{"formula": "ScPd₃ contact on ZnTe(110)", "xc": "ML-r2SCAN with HSE06 band edges", "remark": "this method failed a lab check", "E_c − E_F at the interface [eV]": 0.98}
{"formula": "In₂CuPS₂", "sg": "I4̄m2", "case": "N on the P site", "xc": "ML-r2SCAN with HSE06 band edges", "remark": "further charges may be stable", "trap level E_t − E_v (0/1−) [eV]": 1.09}
{"formula": "Cmcm TlI(010) on P4/mmm SrNb4O6(001)", "xc": "ML-r2SCAN+rVV10", "remark": "this method failed a lab check", "interfacial work of separation [J/m²]": 0.69}
{"formula": "CoPr₂BaS₅", "sg": "I4/mcm", "case": "S self-interstitial, in the growth that favours it most", "xc": "ML-r2SCAN+rVV10 with HSE06 band edges", "remark": "further charges may be stable", "E_form (E_F at midgap) [eV]": 1.28}
{"formula": "Sr₂Ge", "sg": "Pnma", "case": "Sr self-interstitial", "xc": "ML-HSE", "remark": "further charges may be stable", "trap level E_t − E_v (1+/0) [eV]": 0.77}
{"formula": "Al₃Ag₂Sr(202̄1) surface", "sg": "P6/mmm", "xc": "ML-r²SCAN", "electron work function [eV]": 3.69}
{"formula": "LaScO3/SrHf0.75Ti0.25O3 on La0.5Y0.5ScO3(001)", "xc": "an ML model of a dielectric-dependent hybrid+SOC", "remark": "this method failed a lab check", "VBM of LaScO₃ relative to SrHf₀.₇₅Ti₀.₂₅O₃ [eV]": 0.28}
{"formula": "Ti₅P₂IrO", "sg": "P6₃/mcm", "xc": "ML-r²SCAN", "formation energy from the elements [eV/atom]": -1.50}